Properties predicted by machine learning for known or invented materials (not first-principles results)

Task: estimate the ML-r2SCAN meta-GGA result for Al2NbTi [I-4m2].
Answer: predicted band gap Eg 0.0 eV

Q: What does ML-r2SCAN meta-GGA give for ZnCu4O3 [C2]?
A: The predicted band gap Eg is 0.5 eV.

Q: What does ML-r2SCAN meta-GGA give for Al15Zn3Ag18Os10Pt2 [C2/m]?
A: The predicted band gap Eg is 0.0 eV.

Task: estimate the ML-r2SCAN meta-GGA result for SrAuPtBi2 [P21/m].
Answer: predicted band gap Eg 0.0 eV

Task: estimate the ML-r2SCAN meta-GGA result for Ta5B6 [Cmmm].
Answer: predicted band gap Eg 0.0 eV

Q: What does ML-r2SCAN meta-GGA give for In2GeTe [P3m1]?
A: The predicted band gap Eg is 0.0 eV.

Task: estimate the ML-r2SCAN meta-GGA result for Al2Hg3Te6 [R3].
Answer: predicted band gap Eg 1.1 eV

Q: What does ML-r2SCAN meta-GGA give for CdZn6Mg16Ca3O26 [C2/m]?
A: The predicted band gap Eg is 3.3 eV.